Output of a DFT surrogate for possibly hypothetical materials (not first-principles results).

| crystal | symmetry | theory | plasmonic figure of merit −ε′/ε″ at 633 nm |
|---|---|---|---|
| Ca3GaGe3 | C2/m, no. 12 | ML-r²SCAN | 0.00 |
| YRh4B | P6/mmm | ML-r²SCAN | 0.34 |
| Nb6Ga5 | Immm, no. 71 | ML-r²SCAN | 0.00 |
| Sn3Pd | Pmm2, no. 25 | ML-r²SCAN | 0.65 |
| SrPt2Au3 | P6/mmm, no. 191 | ML-r²SCAN | 0.30 |
| Ca2SmAgSn4Pd | Cm, no. 8 | ML-r²SCAN | 0.05 |
| YPd8Ag2 | C2/m, no. 12 | ML-r²SCAN | 0.28 |
| Sc9Ti2Mn3Zn9Cu3 | Cm, no. 8 | ML-r²SCAN | 0.23 |